Machine-learning estimates, not calculations

We ran ML-predicted HSE06 on the gallium-tellurium pair (Ga_{Si}–Te_{Si}) in 4H-silicon carbide (space group P63mc) and found that its binding energy (positive if they attract) (Ga_Si(-1) + Te_Si(0) → Ga_Si–Te_Si(-1)) is 0.13 eV.